Q: What does ML-r2SCAN give for ScPt3Si2 in P63/mmc?
A: The average sound velocity is 2.69 km/s.

Q: What does ML-r²SCAN+rVV10 give for La6Sb3Se2S in C2/m?
A: The average sound velocity is 2.72 km/s.

Q: What does ML-r²SCAN+U give for CuBeCoO3 in R3m?
A: The average sound velocity is 4.43 km/s.

Q: What does ML-r2SCAN give for orthorhombic C₂WMo₂Si₃ in Ibam?
A: The average sound velocity is 5.24 km/s.